These calculated values have been blurred a little, so none is exact

At the approximate HSE06 level, O on P's site next to S on P's site in zinc-blende InP (space group F-43m) (remark: the host may rearrange around O_P–S_P(0)) shows a transition level above valence band (+2/0) of 0.01 eV.

At the approximate HSE06 level, the complex formed by Sc on the Hf site and Sn on the Hf site in monoclinic HfO2 (space group P21/c, monoclinic) shows a transition level above valence band (-1/-3) of 4.54 eV.